Machine-learning estimates, not calculations

At the surrogate HSE06 level, P on the Si site beside Ag on the Si site in silicon shows a Fermi-level-dependent binding energy at mid-gap of 0.94 eV. According to ML-HSE06, interstitially diffusing Mn, q = 0 in rutile GeO2 has a migration barrier of 0.37 eV. According to estimated HSE06, a complex of a P atom occupying a N site and a Ta_Ga substitution in wurtzite GaN has a binding energy (positive if they attract) (Fermi level at mid-gap) of 0.04 eV. According to ML-HSE06, Si substituting for S paired with Si at a Zn site in zinc-blende ZnS (F-43m) has a charge-neutral pair binding energy of 4.05 eV. At the ML-HSE06 level, Te on the As site next to an extra, interstitial H atom in cubic BAs (F-43m) (remark: shallow levels aren't counted) shows a transition level above valence band (+1/0) of 0.16 eV. According to ML-estimated r2SCAN, Cd_C + V_C complex with charge 0 in 4H-SiC has a diffusion barrier of 4.24 eV. According to estimated r2SCAN, Zr substituting Cd and migrating via a Cd vacancy in the 0 charge state in zinc-blende CdTe has an activation energy for migration of 1.36 eV. According to surrogate HSE06, manganese substituting for yttrium paired with phosphorus on the yttrium site in bixbyite Y2O3 has a binding energy (attraction positive) for Mn_Y(+1) + P_Y(+2) → Mn_Y–P_Y(+3) of 0.22 eV.